Calculated results with some random noise added

| Formula | System | Functional | Remark | Binding energy of the complex (neutral defects, positive if bound) [eV] |
|---|---|---|---|---|
| tetragonal SrTiO<sub>3</sub> | interstitial H neighboring a La dopant on a Sr site | approximate DFT-HSE06 | sensitive to the host's soft mode; the perfect host can distort, which the reference lacks | 0.23 |